Within ML-r2SCAN with HSE06's shift, amorphous Hf76Zn24 oxide (remark: a learned potential made the glass; this method failed a lab check) is found to have an estimated Tauc gap of 5.16 eV.
Hf₂Pd in contact with ZnO(101̄0) was studied in ML-r2SCAN with HSE06 band edges (remark: this method failed a lab check), where its electron barrier equals -0.27 eV.
Within ML-r2SCAN with HSE06 band edges, an As-on-O substitution in Ti₃Sr₂O₈ (space group C2/m, No. 12) (in the growth that favours it most) (remark: further charges may be stable) is found to have a formation energy with Fermi level in mid gap of 1.46 eV.
Within ML-r2SCAN+rVV10, a (011̄) slab of VTaS₆ (space group P1̄, No. 2) is found to have a surface energy of 0.24 J/m2.
Within ML-DFT-r2SCAN, SnAgYO₄ (space group Pmn2₁, No. 31) is found to have an estimated band gap of 1.44 eV.
Within ML-DFT-r2SCAN, Al₂Ga₂Sc₅ (space group Cmce, No. 64) is found to have an estimated band gap of 0.00 eV.
Within ML-r2SCAN+rVV10, the rock salt-type ZrC(001)/Pt(111) interface (remark: this method failed a lab check) is found to have a work of separation of 3.45 J/m².
Within ML-DFT-HSE06, an interstitial H atom in tetragonal double perovskite GaSr₂SbO₆ (remark: further charges may be stable) is found to have a transition level above valence band (+1/0) of 3.23 eV.
TiO₂(110) (P4₂/mnm) deposited on orthorhombic YAlO₃(100) was studied in ML-r2SCAN+rVV10 (remark: this method failed a lab check), where its work of separation equals 1.49 J/m².
Within ML-DFT-r2SCAN, Ba3Ga3N5 (space group C2/c) is found to have a mean lattice thermal conductivity with one isotope of each element at 300 K by the Boltzmann equation in r2SCAN of 1.58 W/(m K).
Within ML-DFT-HSE06, InK₂Si₂S₆ (space group P1̄, No. 2) is found to have an estimated band gap of 2.99 eV.
Ga₁₂Ru₄Y (space group Im3̄, No. 204) was studied in ML-DFT-r2SCAN, where its plasma frequency equals 2.70 eV.
a-Hf₁₉.₈Al₈.₃Si₆.₆O₆₅.₃ was studied in ML-r2SCAN+rVV10 (remark: a learned potential made the glass), where its density equals 6.83 g/cm³.
Within ML-DFT-r2SCAN, Al2In (space group P-62m) is found to have a phonon-limited resistivity at 300 K of 7.1 μΩ cm.
Within ML-r2SCAN+rVV10, the (111) surface of Cs2Sb4S7 (space group P21/c) is found to have an ionization energy of 4.58 eV.
YCa₄O₄P (space group Cc, No. 9) was studied in ML-DFT-HSE06, where its estimated band gap equals 2.33 eV.
the In₀.₆₈₇₅Al₀.₃₁₂₅As₀.₉₃₇₅P₀.₀₆₂₅–Al₀.₅₆₂₅Ga₀.₄₃₇₅As₀.₄₃₇₅Sb₀.₅₆₂₅ heterointerface (substrate: GaAs₀.₇₅P₀.₂₅(001)) was studied in ML-HSE06 with spin–orbit coupling (remark: this method failed a lab check), where its electron barrier from the first layer into the second equals 0.28 eV.
Within ML-r2SCAN+U, Co₇O₁₂P₂ (space group Imma, No. 74) is found to have a hole mass of 6.2 m_e.
Within ML-DFT-r2SCAN, a dilute Mo impurity in bcc calcium is found to have a heat of solution from its element of 1.84 eV.
Within ML-r2SCAN+rVV10 with HSE06 band edges, the paratellurite-type TeO₂(100)/CuPd(110) interface is found to have an electron barrier of 1.93 eV.
Within ML-DFT-HSE06, Nb₂Sn₂O₇ (space group C2/c, No. 15) is found to have an estimated band gap of 2.57 eV.
LaHf₂Te₄Pt₂S₄ (space group I4̄m2, No. 119) was studied in ML-r2SCAN, quasi-harmonic to first order, where its mean linear thermal expansion at 300 K by r2SCAN equals 9.3 10⁻⁶/K.
Ta₂La₂BaN₆ (space group I4/mmm, No. 139) was studied in ML-DFT-r2SCAN (remark: without LO-TO splitting), where its top optical phonon equals 806 cm-1.
V₂ScLaGeSe (space group P4/nmm, No. 129) was studied in ML-DFT-r2SCAN (remark: without LO-TO splitting), where its top optical phonon equals 287 cm-1.